* AlGaMgS4 in Imma, Si atom occupying an Al lattice site (Si_Al), at the defect's most favorable μ limit: ML-r2SCAN+rVV10 with HSE06 band edges (remark: further charges may be stable) formation energy with Fermi level in mid gap 0.09 eV
* ordered Mg0.5Zn0.5Se in Pmn21, Al atom occupying a Zn lattice site (Al_Zn), at the defect's most favorable μ limit: ML-r2SCAN+rVV10 with HSE06 band edges (remark: further charges may be stable) formation energy with Fermi level in mid gap -0.35 eV